These calculated values have been blurred a little, so none is exact.

Question: For an Al dopant on a Si site paired with a P dopant on a Si site in hafnon (HfSiO<sub>4</sub>), what is the transition level above valence band (+1/0) in approximate PBE0? Answer: 0.41 eV.
In the approximate r2SCAN description of a F dopant on an O site paired with a N dopant on an O site in hexagonal La<sub>2</sub>O<sub>3</sub> (P-3m1), the transition level above valence band (0/-2) is 4.72 eV.
The approximate PBE0 data give the transition level above valence band (-1/-2) for a Sc dopant on a Hf site paired with a Ta dopant on a Hf site in monoclinic HfO<sub>2</sub> (P2<sub>1</sub>/c) as about 5.9 eV.
Note on Al on Zr's site next to N on O's site in HfZrO4 (Pc, an ordered alloy): transition level above valence band (+1/-1) with approximate r2SCAN is about 1.6 eV.
Within the approximate HSE06 approximation, the transition level above valence band (+1/0) for a Ga dopant on an Al site paired with an Y dopant on an Al site in corundum (Al<sub>2</sub>O<sub>3</sub>) takes the value about 0.8 eV.
Going by approximate HSE06, the transition level above valence band (-2/-4) for Si on N's site next to Si on N's site in β-Si3N4 (P63/m) (remark: Si_N–Si_N(-4) may not be converged; some electrons of Si_N–Si_N(-4) may be the host's own) should be about 5.5 eV.
Question: For a Sc dopant on a Hf site paired with an Y dopant on a Hf site in HfZrO<sub>4</sub> (Pc, ordered alloy), what is the transition level above valence band (0/-2) in approximate PBE0? Answer: about 1.3 eV.
Approximate r2SCAN | a Si dopant on an Al site paired with a Zn dopant on an Al site in AlN | transition level above valence band (+1/0) | about 0.42 eV
For La on Al's site next to La on Al's site in alpha-Al2O3 (R-3c), the transition level above valence band (+2/+1) expected from approximate PBE0 is about 0.90 eV.
We consider a La dopant on a Zr site paired with the H interstitial in HfZrO<sub>4</sub> (Pc, ordered alloy), for which the approximate r2SCAN transition level above valence band (0/-2) is 3.3 eV.
What does approximate r2SCAN give for the transition level above valence band (+2/0) of a Zr dopant on an Y site paired with the H interstitial in cubic Y<sub>2</sub>O<sub>3</sub> (Ia-3)? about 2.6 eV.
For the transition level above valence band (+1/0) for a substitutional Sb impurity paired with a substitutional Te impurity in Si, the approximate HSE06 value is 1.82 eV.
